Estimated by a model fitted to DFT

According to ML-predicted hybrid DFT (HSE06), N on O's site next to S on O's site in rutile SnO2 (P42/mnm) (remark: shallow levels aren't counted) has a trap level Et − Ev (+/0) of 2.12 eV. At the ML-predicted hybrid DFT (HSE06) level, the Cd_Mg-S_O complex in rock-salt magnesium oxide (remark: shallow levels aren't counted) shows a trap level Et − Ev (+/0) of 1.18 eV. According to ML-predicted hybrid DFT (HSE06), C on O's site next to Fe on La's site in rhombohedral LaAlO3 (R-3c) (remark: shallow levels aren't counted) has a trap level Et − Ev (2+/+) of 2.57 eV. At the estimated hybrid DFT (HSE06) level, the Mg_In-Li_i complex in bixbyite indium oxide (Ia-3) (remark: shallow levels aren't counted) shows a trap level Et − Ev (+/0) of 0.37 eV. At the ML-estimated hybrid DFT (HSE06) level, the F_i-Fe_i complex in wurtzite gallium nitride (remark: shallow levels aren't counted) shows a trap level Et − Ev (0/-) of 3.17 eV. At the ML-predicted hybrid DFT (HSE06) level, Ca on Y's site next to Mg on Y's site in cubic Y2O3 (Ia-3) (remark: shallow levels aren't counted) shows a trap level Et − Ev (-/2-) of 1.33 eV. At the surrogate hybrid DFT (HSE06) level, the Ca_Zn-Na_Zn complex in B4 zinc oxide (remark: shallow levels aren't counted) shows a trap level Et − Ev (0/-) of 0.15 eV. According to surrogate hybrid DFT (HSE06), Ge on Zr's site next to Si on Zr's site in monoclinic ZrO2 (P21/c) (remark: shallow levels aren't counted) has a trap level Et − Ev (2-/3-) of 5.18 eV.